Machine-learning estimates, not calculations

| compound | theory | remark | result |
|---|---|---|---|
| hexagonal Mg (10-10)/cubic Ca3SnO (110) stack | ML-predicted r2SCAN+rVV10 | this method failed a lab check: work of separation | interface separation energy 0.81 J/m² |
| tetragonal Ti5Si4 (101)/tetragonal InBi (001) stack | ML-predicted r2SCAN+rVV10 | - | interface separation energy 1.7 J/m² |
| monoclinic MoO2 (100)/tetragonal NbPd3 (112) stack | ML-predicted r2SCAN+rVV10 | - | interface separation energy 2.49 J/m² |
| cubic AuZn (111)/trigonal Ti6O (0001) stack | ML-predicted r2SCAN+rVV10 | - | interface separation energy 3.56 J/m² |
| rhombohedral NdAlO3 (11-20)/cubic Cu3TaS4 (110) stack | ML-predicted r2SCAN+rVV10 | - | interface separation energy 1.13 J/m² |
| interface between TiAl (101) and PtSi (011) (MnP structure) | ML-predicted r2SCAN+rVV10 | this method has passed no lab check, and failed one on pairs that react | work of interfacial separation per unit area 2.93 J/m² |
| cubic SmRh (110)/trigonal TiSe2 (0001) stack | ML-predicted r2SCAN+rVV10 | - | interface separation energy 1.65 J/m² |
| tetragonal Mo3B2 (100)/hexagonal WN (10-12) stack | ML-predicted r2SCAN+rVV10 | - | interface separation energy 5.31 J/m² |
| interface between CuAu (101) and Ca-terminated CaZrO3 (010) (orthorhombic perovskite structure) | ML-predicted r2SCAN+rVV10 | this method failed a lab check: a work of adhesion's change between two substrates | work of interfacial separation per unit area 1.02 J/m² |
| tetragonal TaO2 (101)/cubic ScPt3 (111) stack | ML-predicted r2SCAN+rVV10 | - | interface separation energy 3.41 J/m² |
| Pm-3m SrMg(111) on Pm-3m MgAu(100) | ML-predicted r2SCAN+rVV10 | - | interface separation energy 2.33 J/m² |
| cubic CaF2 (111)/trigonal Pd3P2S8 (0001) stack | ML-predicted r2SCAN+rVV10 | - | interface separation energy 0.14 J/m² |